# Neural-network predictions for materials that may not exist (not calculations)

Task: estimate the ML-r2SCAN+rVV10 result for P63/mmc Co(0001) on Fm-3m LiCl(100) (remark: this method failed a lab check).
Answer: work of interfacial separation 0.44 J/m²

Q: What does ML-r2SCAN meta-GGA give for glassy Ti0.35La0.33Ta0.32O1.995 (remark: a learned potential made the glass)?
A: The low-frequency dielectric constant is 23.4.

Q: What does ML-DFT (PBEsol) give for Zr2Ta3TiSi6 (P4/mmm)?
A: The intrinsic resistivity at 300 K is 24.2 μΩ-cm.

Task: estimate the ML-r2SCAN+rVV10 result for P-42_1m AgYTe2 (100) on a R-3c Al2O3 (0001) substrate (remark: this method failed a lab check).
Answer: work of interfacial separation 0.42 J/m²

Task: estimate the ML-RPBE result for a (001)-oriented NiIn2Se4 surface (#12).
Answer: N adsorption energy (RPBE) 2.50 eV

Q: What does ML-r2SCAN meta-GGA give for the largely disordered Pb3Ti/a-ZrO2 interface, with 2 interfacial O atoms per nm² (remark: a learned potential made the glass)?
A: The unrelaxed interfacial separation energy per unit area is 2.14 J/m².

Task: estimate the ML model of a dielectric-dependent hybrid + spin-orbit coupling result for the β-Al0.5In0.5GaO3/β-Al0.5In0.25Ga1.25O3 heterojunction, coherently strained to (001)-oriented β-Al0.5Ga1.5O3 (remark: this method failed a lab check).
Answer: conduction-band edge of the second layer above that of the first layer 0.27 eV

Task: estimate the ML-HSE06 hybrid DFT result for Li2ZnRh2O6 (#12).
Answer: predicted band-gap energy 0.76 eV

Task: estimate the ML-HSE06 + spin-orbit coupling result for the AlGaN (Al fraction 0.1875)/In0.1875Al0.5Ga0.3125N heterojunction, coherently strained to (10−10)-oriented GaN (remark: this method failed a lab check).
Answer: valence-band edge of the first layer above that of the second layer 0.03 eV

Task: estimate the ML-r2SCAN+U result for Sr3CoNbO7 (Cm).
Answer: enthalpy of formation -2.84 eV atom⁻¹

Task: estimate the ML-HSE06 hybrid DFT result for ClGe2F8 (#12).
Answer: electronic contribution to the dielectric constant 2.25

Q: What does ML-r2SCAN meta-GGA give for Cr5Ge3 (#15)?
A: The plasma frequency ω_p is 1.76 eV.

Task: estimate the ML-r2SCAN+rVV10 result for a (001)-oriented ordered Hg0.5Zn0.5Se surface (#62).
Answer: E_vac − E_VBM 5.70 eV

Task: estimate the ML-r2SCAN+rVV10 result for the TiSe2/single-layer HfS2 junction.
Answer: unrelaxed separation energy per unit area 0.26 J/m²

Task: estimate the ML-r2SCAN+rVV10 result for KAu2Rh3 (#63).
Answer: elastic shear modulus 36.6 GPa

Q: What does ML-r2SCAN meta-GGA give for a (111)-oriented La4Sn5Si2 surface (#10)?
A: The E_vac − E_F is 3.69 eV.

Q: What does ML-r2SCAN meta-GGA give for a (001)-oriented TaNb6Mo3 surface (#11)?
A: The E_vac − E_F is 4.35 eV.

Q: What does ML-r2SCAN meta-GGA give for NiSiTe (Pbca)?
A: The plasma frequency ω_p is 1.54 eV.

Task: estimate the ML-r2SCAN+rVV10 result for NiCl2·12H2O (#14).
Answer: hole eff. mass 17.4 mₑ

Task: estimate the ML-r2SCAN+rVV10 with HSE06 band edges result for P6/mmm TaB2(0001) on C2/m ZnV2O6(10-1) (remark: this method failed a lab check).
Answer: electron barrier height 0.47 eV

Q: What does ML-r2SCAN+rVV10 give for glassy B0.21C0.75N0.04 (ρ = 2.388 g/cm³) (remark: a learned potential made the glass)?
A: The E is 306 GPa.

Q: What does ML-HSE06 + spin-orbit coupling give for In0.5625Ga0.4375As/AlAs0.75Sb0.25 on In0.75Al0.25As(001) (remark: this method failed a lab check)?
A: The valence-band edge of the first layer above that of the second layer is 0.16 eV.

Q: What does ML-r2SCAN+rVV10 give for Fd-3m MgSc2S4 (110) on a R-3m Sb2Te2Se (0001) substrate (remark: this method failed a lab check)?
A: The work of interfacial separation is 0.24 J/m².

Q: What does ML-r2SCAN+D4 give for a (001)-oriented V2O5 surface (#85)?
A: The E_vac − E_VBM is 8.65 eV.

Task: estimate the ML-r2SCAN+rVV10 result for amorphous W94H6 at 3.152 g/cm³ (remark: a learned potential made the glass).
Answer: formation energy per atom 0.57 eV atom⁻¹

Task: estimate the ML-r2SCAN meta-GGA result for the interface between Hf5Si3 and Si (100).
Answer: γ_int 1.03 J/m²

Q: What does ML-r2SCAN meta-GGA give for a (001)-oriented Ir3Tc2 surface (#139)?
A: The E_vac − E_F is 5.06 eV.

Task: estimate the ML-HSE06 hybrid DFT result for Tl2Si3Nb2O12 (P21/c).
Answer: static k value 20.2

Q: What does ML-r2SCAN meta-GGA give for a (001)-oriented YAg7Ga5 surface (#44)?
A: The E_vac − E_F is 4.22 eV.

Q: What does an ML model of a dielectric-dependent hybrid + spin-orbit coupling give for the KTaO3/Y0.5Bi0.5GaO3 heterojunction, coherently strained to (001)-oriented KTaO3 (remark: this method failed a lab check)?
A: The valence-band edge of the first layer above that of the second layer is -0.92 eV.

Q: What does ML-r2SCAN meta-GGA give for La3Ge4 (#63)?
A: The bulk modulus B is 66 GPa.

Task: estimate the ML-r2SCAN+rVV10 with HSE06 band edges result for monolayer GeS on Pb(100) (remark: this method failed a lab check).
Answer: electron barrier height 0.88 eV